crystal  space group  system  functional  result
lithium cobalt manganese oxide (LiCoMn3O8)  P2_13  (100) surface  an ML model of the study of adsorption in HSE06 (starting from r²SCAN's structures)  E_ads(H) from HSE06 -1.8 eV
MnSiO3  R-3  (0001) surface  an ML model of the study of adsorption in HSE06 (starting from r²SCAN's structures)  energy of adsorption of OH from the Heyd–Scuseria–Ernzerhof (HSE06) functional 0.6 eV
Ba6La12Ni2IrAu6  P4/m  (110) surface  ML-RPBE  ΔE_CO* (RPBE) -1.7 eV
Ti3Sn2As4  Pnma  (101) surface  ML-RPBE  DFT-RPBE adsorption energy E_ads of H -0.3 eV
Ti2PdPt3Au4  Imm2  (001) surface  an ML model of the study of adsorption in HSE06+D4 (starting from r²SCAN's structures)  adsorption energy ΔE_O calculated with HSE06+D4 2.4 eV
Mg-In-Ga compound MgIn6Ga  P4/mmm  (102) surface  an ML model of the study of adsorption in HSE06 (starting from r²SCAN's structures)  E_ads(F) from HSE06 -1.0 eV
thallium gallium aluminum sulfide (TlGaAl2S5)  Pna2_1  (010) surface  an ML model of the study of adsorption in HSE06+D4 (starting from r²SCAN+rVV10's structures)  E_ads of CO (HSE06+D4) -0.4 eV
Sc3Cr9Sb3Te23  P-31c  (10-13) surface  ML-RPBE  DFT-RPBE adsorption energy E_ads of Cl -0.9 eV
GaAl2As3  Cc  (010) surface  an ML model of the study of adsorption in HSE06 (starting from r²SCAN+rVV10's structures)  E_ads(O) from HSE06 0.6 eV
sodium palladium arsenide (NaPd6As4)  P-6m2  (10-10) surface  ML-RPBE  DFT-RPBE adsorption energy E_ads of O 1.0 eV
sodium copper tantalum selenide (NaCu2TaSe4)  P-42m  (110) surface  ML-RPBE  DFT-RPBE adsorption energy E_ads of H 1.0 eV
Ta16Mn33Si15B15  Cm  (100) surface  ML-DFT (r2SCAN)  OH adsorption energy (r2SCAN) -1.6 eV
Sc-Cr-Pt compound ScCrPt6  Fm-3m  (111) surface  an ML model of the study of adsorption in HSE06+D4 (starting from r²SCAN's structures)  adsorption energy ΔE_H calculated with HSE06+D4 -0.9 eV
Mg-Zr-Pt compound MgZrPt  Pnma  (010) surface  an ML model of the study of adsorption in HSE06+D4 (starting from r²SCAN+rVV10's structures)  adsorption energy ΔE_H calculated with HSE06+D4 -0.9 eV
lead niobium telluride (PbNbTe6)  C2/m  (40-1) surface  ML-RPBE  DFT-RPBE adsorption energy E_ads of O 1.1 eV
LaLu5CN5  I4/m  (211) surface  ML-RPBE  DFT-RPBE adsorption energy E_ads of O -1.3 eV